Machine-learning estimates, not calculations

I41md NbP(001) on I-4 ZnGa2Te4(001) by ML-r2SCAN+rVV10 (remark: this method failed a lab check: work of separation) -> work of separation 2.53 J/m²
Fm-3m Ag(111) on R-3m MoB2(01-12) by ML-r2SCAN+rVV10 -> work of separation 2.37 J/m²
hexagonal ruthenium (0001)/rhombohedral RbLuSe2 (0001) by ML-r2SCAN+rVV10 (remark: this method failed a lab check: work of separation) -> work of separation 0.45 J/m²
cubic Mo3Ge (100)/orthorhombic antiperovskite Sr3SiO (010) by ML-r2SCAN+rVV10 (remark: this method failed a lab check: work of separation) -> work of separation 1.92 J/m²
I4/mmm Gd2BiO2(001) on P-43m Cu3NbSe4(100) by ML-r2SCAN+rVV10 (remark: this method failed a lab check: work of separation) -> work of separation 1.79 J/m²
lead (001) in contact with hafnium oxide (111) (baddeleyite structure) by ML-r2SCAN+rVV10 (remark: this method failed a lab check: a work of adhesion's change between two substrates) -> work of separation 0.45 J/m²
P63/mmc Ti2AlN(0001) on Pm-3m CoAl(110) by ML-r2SCAN+rVV10 -> work of separation 4.79 J/m²
Pna21 CdP2(100) on Immm Na2PtO2(001) by ML-r2SCAN+rVV10 -> work of separation 0.43 J/m²
P6222 TaGe2(0001) on F-43m InP(111)B by ML-r2SCAN+rVV10 (remark: this method failed a lab check: work of separation) -> work of separation 1.82 J/m²
P6/mmm ScB2(11-20) on Pnma Co2Si(001) by ML-r2SCAN+rVV10 -> work of separation 3.77 J/m²
Fd-3m LuIr2(110) on I-42m NiSi3P4(102) by ML-r2SCAN+rVV10 (remark: this method failed a lab check: work of separation) -> work of separation 3.67 J/m²
orthorhombic calcium titanate (010)/monoclinic AlGa3N4 (010) [wurtzite (11-20)] by ML-r2SCAN+rVV10 -> work of separation 2.57 J/m²
tetragonal Cr5B3 (001)/tetragonal tungsten trioxide (001) by ML-r2SCAN+rVV10 (remark: this method failed a lab check: work of separation) -> work of separation 3.27 J/m²
hexagonal dihafnium sulfide (0001)/cubic LaMg2 (110) by ML-r2SCAN+rVV10 -> work of separation 2.51 J/m²
B20 PdGa (111)/body-centered tetragonal indium (101) by ML-r2SCAN+rVV10 -> work of separation 2.22 J/m²
PbFCl-type lanthanum fluorosulfide (001)/cubic barium stannate (110) by ML-r2SCAN+rVV10 -> work of separation 1.07 J/m²
cubic Pd3Sn (100)/hcp osmium (0001) by ML-r2SCAN+rVV10 -> work of separation 4.44 J/m²
orthorhombic Ru5Si3 (010)/orthorhombic dicesium trisulfide (110) by ML-r2SCAN+rVV10 (remark: this method failed a lab check: work of separation) -> work of separation 0.88 J/m²
monoclinic Co2Al9 (001)/tetragonal Ba2ZrO4 (001) by ML-r2SCAN+rVV10 (remark: this method failed a lab check: work of separation) -> work of separation 1.48 J/m²
hexagonal Ti2GaC (0001)/tetragonal InGaP2 (112) [zincblende (110)] by ML-r2SCAN+rVV10 (remark: this method failed a lab check: work of separation) -> work of separation 3.25 J/m²
P-3m1 HfS2(0001) on Fd-3m C(100) by ML-r2SCAN+rVV10 -> work of separation 1.56 J/m²
cubic V3Sn (100)/tetragonal zinc germanium phosphide (100) by ML-r2SCAN+rVV10 (remark: this method failed a lab check: work of separation) -> work of separation 2.77 J/m²
rhombohedral bismuth selenide (0001)/monoclinic aluminum niobate (001) by ML-r2SCAN+rVV10 -> work of separation 0.22 J/m²
CsCl-type YbPd (111)/cubic Pd3Sn (111) by ML-r2SCAN+rVV10 -> work of separation 2.65 J/m²
rhombohedral cadmium cyanamide (11-20)/orthorhombic Bi2GeO5 (100) by ML-r2SCAN+rVV10 -> work of separation 1.16 J/m²
tin (100) in contact with Ca-terminated calcium zirconate (010) (orthorhombic perovskite structure) by ML-r2SCAN+rVV10 (remark: this method failed a lab check: a work of adhesion's change between two substrates) -> work of separation 0.69 J/m²
trigonal SrMg2N2 (0001)/rhombohedral scandium chloride (0001) by ML-r2SCAN+rVV10 -> work of separation 0.32 J/m²
bcc tungsten (111)/fcc palladium (110) by ML-r2SCAN+rVV10 -> work of separation 5.59 J/m²
Pm-3m NdCd(111) on Pm-3m LaZn(110) by ML-r2SCAN+rVV10 -> work of separation 1.86 J/m²
cubic scandium trialuminide (100)/hexagonal manganese telluride (10-10) by ML-r2SCAN+rVV10 (remark: this method failed a lab check: work of separation) -> work of separation 0.9 J/m²
Cmcm SrSn(010) on P63/mmc InGaO3(11-20) by ML-r2SCAN+rVV10 (remark: this method failed a lab check: work of separation) -> work of separation 1.57 J/m²
Fd-3m Bi2Ru2O7(111) on Fm-3m PbS(111) by ML-r2SCAN+rVV10 (remark: this method failed a lab check: work of separation) -> work of separation 0.57 J/m²